Surrogate-model predictions

TiSi2(010) (Fddd) on AlPO4(0001) (P3_121) by surrogate r²SCAN+rVV10 (remark: this method failed a lab check: work of separation) -> interface separation energy 1.37 J m⁻²
ScNi2(111) (Fd-3m) on BeS(110) (F-43m) by surrogate r²SCAN+rVV10 (remark: this method failed a lab check: work of separation) -> interface separation energy 1.43 J m⁻²